{"formula": "Al14As3P11", "sg": "P3", "case": "temperature: 300", "xc": "ML-r2SCAN+rVV10", "mean lattice thermal conductivity with one isotope of each element at 300 K by the Boltzmann equation in r2SCAN [W/(m K)]": 47}